Estimates from a network trained on simulations for possibly hypothetical materials (not first-principles results)

ML-r2SCAN+rVV10 run on monoclinic Li2Ga2S3Se (C2), at 300 kelvin finished: lattice thermal conductivity in 100 nm grains = 5.1 W/(m K)
ML-DFT-r2SCAN run on MnGeC2 (Pna21), at 300 K finished: lattice thermal conductivity in 100 nm grains = 11.4 W/(m K)
ML-r2SCAN+rVV10 run on GeSb2S6 (R3), at 300 K finished: lattice thermal conductivity in 100 nm grains = 2.07 W/(m K)
ML-r2SCAN+U run on MgNi2F6 (C2/m), at 300 K finished: lattice thermal conductivity in 100 nm grains = 7.2 W/(m K)